Estimates, from a fitted model

# ML-estimated bulk modulus B [GPa]; ML-estimated highest zone-center phonon frequency [cm-1]; ML-estimated energy of formation [eV/atom]
VMnF<sub>4</sub>: 90 516 -3.0
BCd<sub>4</sub>P<sub>12</sub>: 54 799 -0.16
BiYb<sub>3</sub>LaO<sub>9</sub>: 150 671 -3.1
InGaTi<sub>2</sub>: 100 276 -0.35
Ce<sub>2</sub>NaCs<sub>5</sub>S<sub>6</sub>O<sub>24</sub>: 30 1228 -2.3
Sc<sub>2</sub>TeO<sub>2</sub>: 90 540 -3.1
SbCrHfAl (Im-3m, no. 229): 110 332 -0.37
MoNiN<sub>2</sub>: 250 748 -0.29